Machine-learning estimates for materials that may not exist (not simulated directly).

Calculations on amorphous Te60Ga26Sb14 with ML-r2SCAN+D3 (remark: a learned potential made the glass) yield a predicted bandgap without tail states of 1.15 eV.
With ML-r²SCAN, we obtain for amorphous SrO-SiO2 (36 mol% SiO2, balance SrO) (remark: a learned potential made the glass) a predicted gap with tail states of 3.89 eV.
With ML-HSE06, we obtain for amorphous Te65Si28Se7 (remark: a learned potential made the glass) a predicted bandgap without tail states of 1.76 eV.
Calculations on amorphous Te49Ge29Se22 with ML-HSE06 (remark: a learned potential made the glass) yield a predicted bandgap without tail states of 1.46 eV.
With ML-r2SCAN+D3, we obtain for amorphous Se68Sb17Ge15 (remark: a learned potential made the glass) a predicted bandgap without tail states of 1.60 eV.
With ML-r²SCAN, we obtain for amorphous Y2O3-SiO2-La2O3 (45 mol% SiO2 and 7 mol% La2O3, balance Y2O3) (remark: a learned potential made the glass) a predicted gap with tail states of 4.38 eV.
Calculations on amorphous Se76Sn16Si8 with ML-HSE06 (remark: a learned potential made the glass) yield a predicted bandgap without tail states of 1.92 eV.
Calculations on amorphous Ge27Se27S23Si12As11 with ML-r2SCAN+D3 (remark: a learned potential made the glass) yield a predicted bandgap without tail states of 1.72 eV.
Calculations on amorphous Sb62Ge32Te6 with ML-r2SCAN+D3 (remark: a learned potential made the glass) yield a predicted bandgap without tail states of 1.01 eV.
With ML-r2SCAN+D3, we obtain for amorphous S72Sb21As7 (remark: a learned potential made the glass) a predicted bandgap without tail states of 1.56 eV.
With ML-HSE06, we obtain for amorphous Si0.68Ti0.32O2 (remark: a learned potential made the glass) a predicted gap with tail states of 4.79 eV.
Calculations on amorphous Sc40Al39La21 oxynitride with 30% N with ML-r²SCAN (remark: a learned potential made the glass) yield a predicted gap with tail states of 2.88 eV.